These calculated values have been blurred a little, so none is exact

Crystal, Case, Theory, Remark, Reaction energy gain for Y_Hf(-1) + F_i(0) → Y_Hf–F_i(-1) [eV]
monoclinic HfO2, nearest-neighbour pair of F at an interstitial site and one Y atom in place of a host Hf atom, approximate HSE06, the host may rearrange around Y_Hf–F_i(-1); Y_Hf–F_i can rearrange into a lower defect; the host may rearrange around F_i(0); F_i can rearrange into a lower defect, 0.37